Estimates for ideal, clean interfaces

compound	functional	remark	work of separation W$_{sep}$ [J/m2]
CuAl$_2$(110)/monoclinic HfO$_2$(10$\bar{1}$)	ML-estimated r2SCAN+rVV10	this method failed a lab check: work of separation	1.3
NdZn(110)/KI(110)	ML-estimated r2SCAN+rVV10	this method failed a lab check: work of separation	0.53